crystal  functional  remark  formation energy per atom (E_form) [eV atom⁻¹]
amorphous Al77Ti19Ta4 oxide  ML-r²SCAN+rVV10  a learned potential made the glass  -3.2
SiBN:H glass (14 at.% Si, 12 at.% B, 37 at.% N and 37 at.% H, density 1.950 g/cm³)  ML-r²SCAN+rVV10  a learned potential made the glass  -0.7
GeAsTeSe glass (atomic ratio Ge:As:Te:Se = 14:39:23:24)  ML-r²SCAN+rVV10  a learned potential made the glass  0.0
CoZnTaB glass (atomic ratio Co:Zn:Ta:B = 43:33:6:18)  ML-DFT-r2SCAN  a learned potential made the glass  0.0
amorphous Zr56Mg44 oxynitride with 45% N  ML-r²SCAN+rVV10  a learned potential made the glass  -2.4
TiZrSi glass (atomic ratio Ti:Zr:Si = 32:7:61)  ML-DFT-r2SCAN  a learned potential made the glass  -0.4
Al–Na–B–O–N glass (34.5 at.% Al, 9.4 at.% Na, 5.4 at.% B, 22.8 at.% O and 27.9 at.% N)  ML-r²SCAN+rVV10  a learned potential made the glass  -2.0
Si–K–Ca–Zn–O glass (24.7 at.% Si, 8.8 at.% K, 3.6 at.% Ca, 2.8 at.% Zn and 60.2 at.% O)  ML-r²SCAN+rVV10  a learned potential made the glass  -2.9
amorphous B66Ca18In12Ba4 oxide  ML-r²SCAN+rVV10  a learned potential made the glass  -2.7
Y–La–O glass (21.2 at.% Y, 18.8 at.% La and 60 at.% O)  ML-r²SCAN+rVV10  a learned potential made the glass  -3.7
Al–Zr–Hf–O glass (19.8 at.% Al, 8.8 at.% Zr, 8.1 at.% Hf and 63.4 at.% O)  ML-r²SCAN+rVV10  a learned potential made the glass  -3.5
amorphous Si24Ge32Se44  ML-r²SCAN+rVV10  a learned potential made the glass  -0.1
Hf–Si–Al–O glass (22.4 at.% Hf, 7.5 at.% Si, 4.1 at.% Al and 66 at.% O)  ML-r²SCAN+rVV10  a learned potential made the glass  -3.5
SbTeSe glass (atomic ratio Sb:Te:Se = 43:27:30)  ML-r²SCAN+rVV10  a learned potential made the glass  -0.1
La–Ti–Al–O glass (23.1 at.% La, 10.6 at.% Ti, 4.2 at.% Al and 62.1 at.% O)  ML-r²SCAN+rVV10  a learned potential made the glass  -3.6
amorphous Ga28Ti59Se13  ML-r²SCAN+rVV10  a learned potential made the glass  -0.5